Estimates, from a fitted model

Columns: ML-estimated fundamental band gap [electron volts]; ML-estimated room-temperature thermal conductivity [W/(m K)]
Ca0.8Ba0.2S = 4.08 4.9
Lu2MgO4 = 5.71 4.5
Sr3WN4 = 2.44 2.9
Pb0.1Sn0.9Te = 0.15 2.1
Pb0.85Hg0.15S = 1.10 0.56
Rb2Se2Br3 [#166] = 2.17 0.48
SbSc3(NO3)4 = 3.58 2.5
BeAl1.5Co0.5O4 = 4.25 10